A machine-learned model estimated all of the following values to approximate the stated functional; they are not calculations or measurements. Some random noise has been added.

In ML-HSE06, the complex binding energy (sum of the two neutral formation energies minus that of the neutral pair) associated with interstitial H and S at an interstitial site side by side in BAs is about 2.6 eV.
Result for Mn at an interstitial site with one vanadium atom in an interstitial position as its nearest neighbour in MoS2 (P63/mmc), ML-HSE06 level, pair binding energy (neutral charge states, negative if unbound): 1.6 eV.
The ML-HSE06 result for the binding energy (separated minus paired, all defects neutral) of As substituting for O and Si on the Ge sublattice side by side in rutile GeO2 is -0.3 eV.
The entry for a single Mn interstitial directly beside a single Ca atom replacing Si in orthorhombic Si2N2O records the ML-HSE06 pairing energy (isolated neutral defects minus neutral pair, positive if bound) as about 6.7 eV.
The ML-HSE06 prediction for the defect-pair binding energy of Sb substituting for Mg as a nearest neighbour of a vacancy on the O sublattice in rock-salt MgO (remark: all defects neutral) is 2.75 eV.
For the neutral binding energy (referenced to the two isolated neutral defects, positive if pairing is favoured) for one Pd atom in an interstitial position with the Nb_Al substitutional defect as its nearest neighbour in α-Al2O3, the ML-HSE06 value is 2.0 eV.
As for Sc at an interstitial site directly beside the Au_i defect in Sc2O3 (Ia-3), the pair binding strength (energy by which the neutral pair lies below its separate neutral constituents) with ML-HSE06 comes out at 2.7 eV.
For S at a site normally held by O paired with Ni substituting for Zr at nearest-neighbour distance in monoclinic ZrO2, the ML-HSE06 neutral complex binding energy is 2.1 eV.
Result for one Sb atom in place of a host Sn atom and substitutional Si on the O site on neighbouring sites in SnO (P4/nmm), ML-HSE06 level, neutral-pair binding energy (positive when the pair is more stable than its separate neutral parts): about 0.9 eV.
For the pair binding energy (energy of the isolated neutral defects minus that of the neutral pair) for a single Pt atom replacing Mo in the first coordination shell of a single Sc adatom in monolayer MoSe2, the ML-HSE06 value is 3.46 eV.
Note that the ML-HSE06 complex binding energy (sum of the two neutral formation energies minus that of the neutral pair) for Mo on the Si sublattice immediately neighbouring Pt at a site normally held by Si in hafnon, HfSiO4 is 1.9 eV.
For the nearest-neighbour configuration of Nb at an interstitial site and an extra B atom between lattice sites in bixbyite Y2O3, we find the ML-HSE06 neutral binding energy (referenced to the two isolated neutral defects, positive if pairing is favoured) to be 2.24 eV.
